Rough figures, taken from calculations and perturbed at random

Within approximate hybrid DFT (HSE06), As incorporated on the N sublattice complexed with As incorporated on the N sublattice in GaN is found to have an E_bind ((As_N–As_N)^{+1} from As_N^{0} + As_N^{+1}, positive if bound) of 0.82 eV.